# Predictions of a model fitted to DFT (not first-principles results)

crystal, functional, remark, static dielectric constant ε0
"amorphous SiBOxNy (Si:B = 74:26, O:N = 84:16)", ML-r²SCAN, a learned potential made the glass, 4.15
amorphous Si79Ti21 oxynitride with 5% N, ML-r²SCAN, a learned potential made the glass, 5.51
amorphous Hf₀.₆₃Zr₀.₂₁Ta₀.₁₂Pb₀.₀₄O₂.₀₂, ML-r²SCAN, a learned potential made the glass, 20.5
"amorphous SiBLaOxNy (Si:B:La = 68:17:15, O:N = 50:50)", ML-r²SCAN, a learned potential made the glass, 9.1
amorphous N65Nb21Si14 oxide, ML-r²SCAN, a learned potential made the glass, 9.8
amorphous In₀.₄Zn₀.₂₆Mg₀.₂₂Sn₀.₁₂O₁.₃₂, ML-r²SCAN, a learned potential made the glass, 14.2
amorphous Zn₀.₉₃Ge₀.₀₇O₁.₀₇, ML-r²SCAN, a learned potential made the glass, 11.9
amorphous Mn74Si26 oxide, ML-r²SCAN, a learned potential made the glass, 10.0
"amorphous AlCaOxNy (Al:Ca = 52:48, O:N = 69:31)", ML-r²SCAN, a learned potential made the glass, 12.0
amorphous Ta26Al1.8La1.8O70.4, ML-r²SCAN, a learned potential made the glass, 18.1
amorphous Al₀.₆₁Ta₀.₂₂Si₀.₁₇O₁.₈₀₅, ML-r²SCAN, a learned potential made the glass, 9.1
amorphous Hf₀.₈₇Ca₀.₁₃O₁.₈₇, ML-r²SCAN, a learned potential made the glass, 18.3